Estimates, from a fitted model

Columns: ML-estimated atomic volume [Å³]; ML-estimated thermal conductivity [W/(m K)]; ML-estimated bulk modulus B [GPa]
Co2 F7 K1 Tl2, 15.5 1.34 57
Ti2Sb, 18.5 9.7 108
Ag1 Ge2 O6 P1, 13.0 2.04 69
As2 Cl1 H1 Na1 O7 Zn1, 13.3 1.54 45.9
Ca1 Gd1 [I41/acd, no. 142], 38 17.4 23.5
Ba2 O7 Ru2, 14.2 2.01 95
AgCu2 [Pbca], 13.6 262 126
B4 Tb1 W1, 10.7 13.2 231
Cs1 Ga2 Ir1, 27 8.3 38.9
Ga4 O9 Sr3, 14.6 3.62 92
Si3 Ta1, 14.5 25.1 174
Ce1 Cs1 O8 W2, 15.3 1.90 74
Cs2 O12 S3 Se1, 16.8 1.04 19.3
As7 Li3 Te9, 27 1.11 29.8
O5 Pd1 Ti5, 11.2 3.77 190
Al1 Ba2 Gd1 Se5, 29 0.75 43.5
Ge3 Sc1, 18.0 30.8 87
Ag0.8K0.2F, 15.9 0.80 51
Br3 H9 N3 Rh1, 12.6 1.49 18.1
Ba1.94Ca0.06CuP6S18, 25 1.07 20.5
KAsBr6, 32 0.68 11.5
As1 K1 Nb1 O5, 15.4 1.56 52
BaMn1.92Cr0.08BiO6, 12.7 2.57 111
B4 Br1 Gd1 H2 O8, 11.2 3.08 75
BC4F5GaH6N2, 10.6 1.72 13.6
P3Yb4, 23 2.17 76
Cl3 Fe1 N1 Na4, 20 1.79 30.6
Fe0.05Co0.95, 11.2 91 184
As1 Lu1 Mo1 O1, 16.1 4.25 120
Al3P6H6N7Cl9O, 18.7 2.18 13.2
F4 Rb2 Zn1, 17.0 1.81 42.9
Ba1 Eu2 O4, 16.3 2.71 110